Machine-learning estimates, not calculations

rutile tin(IV) oxide [#136], Ni_i–Li_i complex by surrogate hybrid DFT (HSE06) (remark: shallow levels aren't counted) => ε(2+/+) − Ev 2.09 eV